Task: estimate the ML-r2SCAN+rVV10 with HSE06 band edges result for BeF₂(101̄1) [P3₁21] on top of Ba₂ZrO₄(001) [I4/mmm].
Answer: valence offset (film less substrate) -5.0 eV

Q: What does ML-r2SCAN+rVV10 with HSE06 band edges give for Cu₃NbSe₄(110) [P4̄3m] on top of BiInO₃(100) [Pna2₁]?
A: The valence offset (film less substrate) is 1.5 eV.

Q: What does ML-r2SCAN+rVV10 with HSE06 band edges give for MgGeAs₂(100) [I4̄2d] on top of Mg₂SiO₄(010) [Pnma], fit 2?
A: The valence offset (film less substrate) is 3.8 eV.

Q: What does ML-r2SCAN+rVV10 with HSE06 band edges give for ZnRh₂O₄(111) [Fd3̄m] on top of Sr₂Si(001) [Pnma]?
A: The valence offset (film less substrate) is -1.9 eV.

Q: What does ML-r2SCAN+rVV10 with HSE06 band edges give for TlCl(110) [Pm3̄m] on top of In₂Si₂O₇(010) [C2/m]?
A: The valence offset (film less substrate) is 1.7 eV.

Task: estimate the ML-r2SCAN+rVV10 with HSE06 band edges result for I4/mcm CsN3(110) on P-3m1 ZrS2(0001).
Answer: valence offset (film less substrate) 0.8 eV

Q: What does ML-r2SCAN+rVV10 with HSE06 band edges give for GaP(110) [F4̄3m] on top of CaLu₂O₄(100) [Pnma]?
A: The valence offset (film less substrate) is 1.4 eV.

Q: What does ML-r2SCAN+rVV10 with HSE06 band edges give for Imma NiFe2O4(100) [spinel (110)] on Pn-3m SiC2N4(110)?
A: The valence offset (film less substrate) is 0.6 eV.

Q: What does ML-r2SCAN+rVV10 with HSE06 band edges give for HfO₂(001) [P4₂/nmc] on top of LaSF(001) [P4/nmm]?
A: The valence offset (film less substrate) is -1.9 eV.

Task: estimate the ML-r2SCAN+rVV10 with HSE06 band edges result for YNiSb(110) [F4̄3m] on top of Zn₃Mo₂O₉(001) [P2₁/m].
Answer: valence offset (film less substrate) 3.4 eV

Task: estimate the ML-r2SCAN+rVV10 with HSE06 band edges result for BP(100) [F4̄3m] on top of In₂Ge₂O₇(110) [C2/m].
Answer: valence offset (film less substrate) 3.4 eV

Task: estimate the ML-r2SCAN+rVV10 with HSE06 band edges result for BAs(110) [F4̄3m] on top of GaPO₄(101̄0) [P3₁21].
Answer: valence offset (film less substrate) 4.9 eV

Q: What does ML-r2SCAN+rVV10 with HSE06 band edges give for Ca₄Sb₂O(001) [I4/mmm] on top of CdTe(111)B [F4̄3m]?
A: The valence offset (film less substrate) is 0.7 eV.

Q: What does ML-r2SCAN+rVV10 with HSE06 band edges give for Cd₂GeAs₄(001) [Pnma] on top of Cu₂ZnSnS₄(001) [I4̄]?
A: The valence offset (film less substrate) is 0.4 eV.

Q: What does ML-r2SCAN+rVV10 with HSE06 band edges give for SrNb₂O₆(010) [P2₁/c] on top of RbH(100) [Fm3̄m]?
A: The valence offset (film less substrate) is -1.9 eV.

Task: estimate the ML-r2SCAN+rVV10 with HSE06 band edges result for CaS(100) [Fm3̄m] on top of Hg₂GeSe₄(001) [I4̄].
Answer: valence offset (film less substrate) -0.4 eV

Q: What does ML-r2SCAN+rVV10 with HSE06 band edges give for ZnTe(111)B [F4̄3m] on top of Sb₂Te₂Se(0001) [R3̄m]?
A: The valence offset (film less substrate) is 0.3 eV.

Task: estimate the ML-r2SCAN+rVV10 with HSE06 band edges result for Ba₃In₂O₆(001) [I4/mmm] on top of MgSe(100) [Fm3̄m], fit 2.
Answer: valence offset (film less substrate) -1.7 eV

Q: What does ML-r2SCAN+rVV10 with HSE06 band edges give for ZnS(110) [F4̄3m] on top of CaCO₃(0001) [R3̄c]?
A: The valence offset (film less substrate) is 1.5 eV.

Task: estimate the ML-r2SCAN+rVV10 with HSE06 band edges result for HfO₂(101̄) [P2₁/c] on top of GaP(110) [F4̄3m].
Answer: valence offset (film less substrate) -2.7 eV

Task: estimate the ML-r2SCAN+rVV10 with HSE06 band edges result for LiO(101̄2) [P6₃/mmc] on top of LaSF(001) [P4/nmm], fit 2.
Answer: valence offset (film less substrate) -0.4 eV

Q: What does ML-r2SCAN+rVV10 with HSE06 band edges give for BiI₃(0001) [R3̄] on top of HfZrO₄(001) [P1̄] [baddeleyite (001)]?
A: The valence offset (film less substrate) is 1.2 eV.

Task: estimate the ML-r2SCAN+rVV10 with HSE06 band edges result for SrAs(101̄0) [P6̄2m] on top of HgTe(110) [F4̄3m].
Answer: valence offset (film less substrate) 0.1 eV

Q: What does ML-r2SCAN+rVV10 with HSE06 band edges give for MnSe(100) [Fm3̄m] on top of Cu₃NbS₄(100) [P4̄3m]?
A: The valence offset (film less substrate) is 1.3 eV.

Task: estimate the ML-r2SCAN+rVV10 with HSE06 band edges result for Lu₂Sn₂O₇(110) [Fd3̄m] on top of GeSb₂Te₄(0001) [R3̄m].
Answer: valence offset (film less substrate) -2.4 eV

Q: What does ML-r2SCAN+rVV10 with HSE06 band edges give for F-43m BAs(110) on Pnma ScAlO3(001)?
A: The valence offset (film less substrate) is 4.6 eV.

Task: estimate the ML-r2SCAN+rVV10 with HSE06 band edges result for RbF(100) [Fm3̄m] on top of ThO₂(110) [Fm3̄m].
Answer: valence offset (film less substrate) -2.8 eV

Q: What does ML-r2SCAN+rVV10 with HSE06 band edges give for Bi₂SiO₅(110) [Cmc2₁] on top of ZnO(0001)A [P6₃mc]?
A: The valence offset (film less substrate) is -0.2 eV.

Task: estimate the ML-r2SCAN+rVV10 with HSE06 band edges result for C2/m Sc2Si2O7(110) on F-43m VFeSb(110).
Answer: valence offset (film less substrate) -3.9 eV

Task: estimate the ML-r2SCAN+rVV10 with HSE06 band edges result for NaO(101̄0) [P6̄2m] on top of SiO₂(100) [I4̄2d].
Answer: valence offset (film less substrate) 3.1 eV

Task: estimate the ML-r2SCAN+rVV10 with HSE06 band edges result for Pmc21 AlInN2(010) [wurtzite (10-10)] on Cmc21 BaZnF4(010).
Answer: valence offset (film less substrate) 4.0 eV

Task: estimate the ML-r2SCAN+rVV10 with HSE06 band edges result for Te₂SO₇(010) [Pmn2₁] on top of PbF₄(001) [I4/mmm].
Answer: valence offset (film less substrate) 1.7 eV